# Values estimated by a neural network for materials that may not exist (not calculations)

According to ML-r2SCAN+U, triclinic Fe2Ti3NiV6O24 in P1 has a m_h of 30.1 m₀.
At the ML-r2SCAN+rVV10 level, tetragonal GaAcSe in I4/mmm shows an estimated VBM–CBM gap of 0.00 eV.